Ga₅Al₅As₄P₆ (P3m1, No. 156), (112̄0) slab, from the bulk band edges
functional: ML-r2SCAN meta-GGA
ionization energy: 5.33 eV

YSiO₃ (P3̄1m, No. 162), (0001) slab, from the bulk band edges
functional: ML-HSE06 hybrid DFT
ionization energy: 5.49 eV

MgO (P6₃/mmc, No. 194), (101̄5) slab, from the bulk band edges
functional: ML-HSE06 hybrid DFT
ionization energy: 6.13 eV

Os₂CaO₆ (Pnma, No. 62), (021) slab, from the bulk band edges
functional: ML-HSE06 hybrid DFT
ionization energy: 6.42 eV

Sb2O3 (P-1), (010) surface, from the bulk band edges
functional: ML-r2SCAN+rVV10
ionization energy: 5.49 eV

ordered Mg₀.₅Cd₀.₅Se (P3m1, No. 156), (112̄0) slab, from the bulk band edges
functional: ML-HSE06 hybrid DFT
ionization energy: 6.43 eV

V₂ZrSrO₈ (C2/m, No. 12), (131̄) slab, from the bulk band edges
functional: ML-HSE06 hybrid DFT
ionization energy: 8.71 eV

Pu₂YRb₃S₆ (C2/m, No. 12), (100) slab, from the bulk band edges
functional: ML-r2SCAN+rVV10
ionization energy: 2.77 eV

CaMgMnO4F (C2/c), (10-1) surface, from the bulk band edges
functional: ML-HSE06 hybrid DFT
ionization energy: 7.47 eV

AgAuP3 (C2/m), (111) surface, from the bulk band edges
functional: ML-HSE06 hybrid DFT
ionization energy: 5.21 eV

SnCd₂GeN₄ (Pmn2₁, No. 31), (110) slab, from the bulk band edges
functional: ML-r2SCAN meta-GGA
ionization energy: 4.99 eV

InCs₃Ge₂O₇ (C2/c, No. 15), (100) slab, from the bulk band edges
functional: ML-HSE06 hybrid DFT
ionization energy: 5.31 eV

VSr₂N₃ (C2/c, No. 15), (001) slab, from the bulk band edges
functional: ML-r2SCAN meta-GGA
ionization energy: 4.15 eV

SrSnP₂O₈ (P3̄, No. 147), (022̄1) slab, from the bulk band edges
functional: ML-r2SCAN meta-GGA
ionization energy: 8.34 eV

Sr₅Si₂N₆ (P4₂/n, No. 86), (001) slab, from the bulk band edges
functional: ML-r2SCAN meta-GGA
ionization energy: 1.85 eV

LaVF₂O₈ (C2, No. 5), (100) slab, from the bulk band edges
functional: ML-HSE06 hybrid DFT
ionization energy: 8.84 eV